| crystal | symmetry | case | method | result |
|---|---|---|---|---|
| Ag2CuPO4 | No. 1 | nickel at the copper position (Ni_Cu) | ML-r²SCAN, against HSE06's band edges | defect's deepest level, from the nearer band edge 0.50 eV |
| Hf2Mg42ZrGe3 | P3m1 | - | ML-r²SCAN | lowest plasmon 11.8 eV |